{"compound": "YZn12 on GaAs(110)", "method": "ML-DFT (r2SCAN)", "interface energy [J/m²]": 0.71}
{"compound": "Co3RhS6", "space_group": "R-3", "system": "As on S's site, in the growth that favours it most", "method": "ML-r²SCAN+rVV10 with HSE06 band edges", "remark": "further charges may be stable", "formation energy with Fermi level in mid gap [eV]": 1.09}